These calculated values have been blurred a little, so none is exact

According to approximate DFT-HSE06, the Ca–Hf complex (Ca_Ga–Hf_Ga) in β-gallium oxide has a complex binding energy (energy released on pairing) for Fermi level at the host's own trapped hole's level of 0.23 eV.
At the approximate DFT-HSE06 level, the Sc–Ti complex (Sc_Hf–Ti_Hf) in ordered Hf0.5Zr0.5O2 [Pc] (compositionally ordered alloy) shows a complex binding energy (energy released on pairing) for (Sc_Hf-Ti_Hf)²⁻ from Sc_Hf⁻ + Ti_Hf⁻ of 0.19 eV.
According to approximate DFT-HSE06, the C–Lu complex (C_O–Lu_Hf) in monoclinic hafnium oxide has a (0/2+) thermodynamic transition level above the valence band edge of 3.36 eV.
According to approximate DFT-HSE06, the Al–F complex (Al_Si–F_i) in 4H-silicon carbide has a (2-/0) thermodynamic transition level above the valence band edge of 1.5 eV.